Surrogate-model predictions

Crystal & Theory & Remark & Work of separation [J/m²] \\
\hline
cubic HfMo$_{2}$(100)/orthorhombic ZrSi$_{2}$(010) interface & ML-r²SCAN+rVV10 & - & 5.17 \\
cubic InTe(110)/tetragonal La$_{2}$O$_{2}$Te(103) interface & ML-r²SCAN+rVV10 & this method failed a lab check: work of separation & 0.59 \\
Pm-3m PrHg(110) on Pm-3m ScPd3(110) & ML-r²SCAN+rVV10 & - & 3.18 \\
cubic ZrRh$_{3}$(111)/tetragonal Cu$_{2}$CdSnS$_{4}$(103) interface & ML-r²SCAN+rVV10 & this method failed a lab check: work of separation & 2.63 \\
hexagonal Zr$_{5}$Si$_{3}$(10-10)/hexagonal Os(0001) interface & ML-r²SCAN+rVV10 & - & 5.06 \\
cubic LaSn$_{3}$(111)/hexagonal MoP(10-11) interface & ML-r²SCAN+rVV10 & - & 2.4 \\
cubic Cu(110)/tetragonal Nb$_{5}$Ge$_{3}$(110) interface & ML-r²SCAN+rVV10 & - & 3.88 \\
Imm2 Cu2GeTe3(010) on Pm-3m CsPbCl3(100) & ML-r²SCAN+rVV10 & this method failed a lab check: work of separation & 0.37 \\